Values estimated by a neural network for materials that may not exist

ML-DFT-r2SCAN run on Cr4MoHf (100) surface [F-43m, No. 216] finished: vacuum work function = 4.0 eV
ML-DFT-r2SCAN run on Ni5LaSb2 [Immm, No. 71] finished: intraband plasma frequency = 3.2 eV
ML-r2SCAN+rVV10 run on Au12Mg2Ag5 [R-3m, No. 166] finished: ΔHf = -0.2 eV atom⁻¹
ML-r2SCAN+U and HSE06 run on UNaO3 [R3c, No. 161] finished: static dielectric constant ε0 = 19